| compound | symmetry | theory | effective mass of electrons [m_e] |
|---|---|---|---|
| YMgAuO3 | P3 | ML-HSE06 + SOC | 0.64 |